# Properties predicted by machine learning for real and hypothetical materials

* Ge0.17Si0.18O0.65 glass: ML-r²SCAN+rVV10 (remark: a learned potential made the glass) mass density 2.92 g/cc
* tetragonal Ba4InGa in P4/mmm: ML-r²SCAN+rVV10 formation energy from the elements -0.35 eV per atom
* monoclinic Pb13O10F6 in C2/c: ML-HSE06 hybrid DFT predicted band gap 3.17 eV
* Ta7Al4V12Rh in P-4m2: ML-r2SCAN meta-GGA predicted band gap 0.00 eV